None of the values below was calculated or measured; each is a machine-learned estimate of what the named method would yield. Some random noise has been added.

The predicted neutral-state binding energy for the 1NN complex of one Re atom in place of a host Si atom with Cr at an interstitial site in SiGe, ordered as zinc blende (the real alloy is random), using ML-HSE06, is 2.41 eV.
Our ML-HSE06 estimate of the defect binding energy (pair and separate parts all uncharged, positive means bound) for the 1NN complex of a single vanadium adatom with the Pd adatom in monolayer WSe2 is about 1.48 eV.
The short answer is that the ML-r2SCAN+rVV10 relaxed work of adhesion for LaAlO3(10-10) (rhombohedral perovskite structure) coated with NiAl(110), with 2.9 atoms/nm² of N at the boundary (remark: this method failed a lab check: a work of adhesion's change between two substrates) is about 0.9 J/m2.
Checked the ML-r2SCAN work of separation for the Rh(001)/LaPO4(010) (monazite structure) interface after the addition of 0.92 ML of C (remark: not checked against measurements) and got 0.2 J/m².
Note that the ML-r2SCAN work of adhesion (energy per area to part the interface into relaxed surfaces, leaving the impurity where the energy is lower) for Ga(010)/rhombohedral trifluoride-type AlF3(10-10) with 6.7e14 B atoms per square centimetre between film and substrate (remark: not checked against measurements) is 0.13 J/m2.
For reference, the ML-r2SCAN bulk-to-interface transfer energy (dopant energy at the best interface site minus that in the semiconductor) for interstitial N at the interface of Ni2Si on SiGe(001) (remark: an idealized interface) is -2.3 eV.
In the case of one Li atom in place of a host Si atom adjacent to interstitial Sc in SiGe, ordered as zinc blende (the real alloy is random) (remark: all defects neutral), the defect-defect binding energy from ML-HSE06 is about 2.60 eV.
With exchange and correlation described by ML-r2SCAN, the relaxed interfacial work of separation for Al(001) bonded to rock salt-type VN(001) with Al impurities at 8.0e14 cm⁻² in between (remark: not checked against measurements) is 1.0 J/m².
If ML-HSE06 is used for a complex of Pd at an interstitial site and Na substituting for Ge at nearest-neighbour separation in SiGe, the resulting binding energy (neutral pair relative to its separate neutral parts, positive if bound) is 2.84 eV.
Within the ML-HSE06 approximation, the defect-pair binding energy for the Zr-on-Si substitution directly beside a single Ca atom replacing Ge in SiGe, ordered as zinc blende (the real alloy is random) (remark: all defects neutral) takes the value about 2.11 eV.
Our ML-HSE06 estimate of the binding energy for substitutional Ga in the first coordination shell of the Co-on-Ge substitution in Ge (remark: all defects neutral) is 0.17 eV.
The entry for an overlayer of V(110) on TiO2(100) (rutile structure) with Cr at an areal density of 7.4 nm^-2 at the buried interface (remark: not checked against measurements) records the ML-r2SCAN relaxed work of separation (impurity left on the energetically preferred surface) as 2.5 J/m².
The table lists the ML-HSE06 binding energy (drop in energy from two distant neutral defects to one neutral pair) for SiGe, ordered as zinc blende (the real alloy is random) containing substitutional S on the Si site and a vacancy on the Ge sublattice as nearest neighbours as 2.80 eV.
The segregation energy (final minus initial energy as the dopant leaves the semiconductor interior for the best interface site) that ML-r2SCAN assigns to the Mo_i defect at the interface between MnSi (FeSi type) and SiGe(001) (remark: an idealized interface) is about -2.42 eV.
Density functional theory with ML-HSE06 puts the complex binding energy (sum of the two neutral formation energies minus that of the neutral pair) for the nearest-neighbour configuration of one H atom in an interstitial position and substitutional Bi on the Si site in silicon at 0.0 eV.
For the defect-defect binding energy for a single Cu atom replacing W and Ge at a site normally held by W on neighbouring sites in bulk 2H-WSe2 (remark: all defects neutral), the ML-HSE06 value is 0.8 eV.
What does ML-HSE06 give for the defect-pair binding energy of GaSb (F-43m) with a single Br atom replacing Sb sitting right next to a single B interstitial (remark: all defects neutral)? 1.89 eV.
